ZnV5(PO4)6 (space group P1); ML-r2SCAN+U; universal anisotropy index 0.54
Li5Mn2BiO8 (space group P21); ML-r2SCAN+U; magnetisation 0.019 T
Al₃PdY₃Ge₂ (space group No. 166); ML-r2SCAN; estimated band gap with spin-orbit coupling 0.00 eV
MgAs₂O₆ (space group No. 162); ML-r2SCAN shifted to the HSE06 gap; refractive index at long wavelengths 1.83
HgGaAlSe4 (space group I-4); ML-r2SCAN; mean phonon frequency 163 cm-1
Th₃CeCa₄P₈ (space group No. 166); ML-r2SCAN with spin–orbit coupling; r2SCAN gap with the coupling 0.63 eV
Ag₃MgLa₂₀ (space group No. 12); ML-r2SCAN; elastic constant (C11) 46 GPa
Al₄In₄SbAs₇ (space group No. 3); ML-r2SCAN+rVV10; density 4.87 g/cm³
Ni₃₈Ge₉Sb₆ (space group No. 123); ML-r2SCAN; interband ε2 (1 eV) 52.8
Ca2MnPd2Rh (space group Imma); ML-r2SCAN (remark: probably metallic, and in good metals electrons carry most of the heat); minimum lattice thermal conductivity 0.715 W/(m K)
Dy₂O₃(110) on top of K₂Te(110); ML-r2SCAN+rVV10; interface dipole -0.34 eV
Mn₃Cr₃B₈ (space group No. 25); ML-r2SCAN; magnetisation 0.679 T
Ag₂ThP₂O₈ (space group No. 141); ML-r2SCAN; formation energy with spin-orbit coupling -2.41 eV/atom
RhNi₆Mo₂ (space group No. 12); ML-r2SCAN; width of hyperbolic range 0.000 eV
Ca₂AlGa₂SiPt₄ (space group No. 119); ML-r2SCAN; interband ε2 (2 eV) 13.6
Ga₃V₂LiSrTe₂Se₈ (space group No. 2); ML-r2SCAN with spin–orbit coupling; valence spin splitting coefficient α 0.0000 eV Å